Neural-network predictions for materials that may not exist.

We ran ML-r2SCAN meta-GGA on FePt2In4 [R-3m, #166] and found that its crystal density is 10.6 g cm⁻³. We ran ML-r2SCAN meta-GGA on CaPd4As3 [P4/mmm, #123] and found that its L* (CIELAB colour) is 71.9. We ran ML-r2SCAN meta-GGA on Pd2ZnAl [P4/mmm, #123] and found that its square root of the mean-square Fermi velocity is 9.5 ×10⁵ m/s. When Y6MgIn2S3O10 [P6_3/mmc, #194] is calculated with ML-r2SCAN meta-GGA, the vibrational free energy F_vib at T = 298 K is 23 meV per atom. When CsK2Er(PO4)2 [P-3m1] is calculated with ML-r2SCAN meta-GGA, the average elastic wave velocity vm is 3.23 km s⁻¹. We ran ML-HSE06 with spin–orbit coupling on the Hg0.0625Mg0.9375S–In0.6875Al0.3125As0.4375P0.5625 heterointerface (substrate: GaAs0.875Sb0.125(001)) and found that its estimated band gap of In0.6875Al0.3125As0.4375P0.5625 is 1.64 eV. When Li2CaSi [P-43m] is calculated with ML-r2SCAN meta-GGA, the αe is 14.7 Å³ per formula unit. When AgScZrS4 [Imma, #74] is calculated with ML-r²SCAN with spin–orbit coupling, the spin-splitting parameter α of the valence band is 0.0000 eV Å.